Estimates for ideal, clean interfaces

We ran surrogate r2SCAN+rVV10 on Im-3m Ir3Ge7(110) on P63/mmc Sr(0001) and found that its work of separation is 2.26 J/m².

When Sb(0001) with an Y3Ge4(001) overlayer is calculated with surrogate r2SCAN+rVV10, the work of separation is 0.94 J/m².

We ran surrogate r2SCAN+rVV10 on trigonal GeO2(10-11) with a TaGe2(0001) overlayer (remark: this method failed a lab check: work of separation) and found that its work of separation is 2.09 J/m².

When F-43m GaP(110) on Fm-3m Rb2S(111) is calculated with surrogate r2SCAN+rVV10, the work of separation is 0.3 J/m².